Estimates for ideal, clean interfaces

We ran ML-r2SCAN+rVV10 on the nickel arsenide (10-10)/zirconium disilicide (021) interface and found that its work of separation W_sep is 1.86 J m-2.
We ran ML-r2SCAN+rVV10 on Fm-3m InTe(110) on Pbcn Rh2O3(100) (remark: this method failed a lab check: work of separation) and found that its work of separation W_sep is 1.5 J m-2.
When the gadolinium stannate (110)/Ca3VN3(100) interface is calculated with ML-r2SCAN+rVV10, the work of separation W_sep is 1.51 J m-2.
When the protactinium(110)/boron arsenide (110) interface is calculated with ML-r2SCAN+rVV10 (remark: this method failed a lab check: work of separation), the work of separation W_sep is 3.2 J m-2.